Values estimated by a neural network for real and hypothetical materials (not first-principles results):

[ML-DFT-r2SCAN] hexagonal Pt3CdIn2(20-21) (space group P-6m2): surface energy = 1.2 J/m²
[ML-DFT-r2SCAN] rhombohedral CsC7Te(0001) (space group R-3): surface energy = 0.1 J/m²
[ML-r2SCAN+rVV10] monoclinic Lu2In3P5(210) (space group Pm): surface energy = 0.9 J/m²
[ML-r2SCAN+rVV10] Rb2KAg3P2 (space group R-3m), (01-18) surface: surface energy = 0.5 J/m²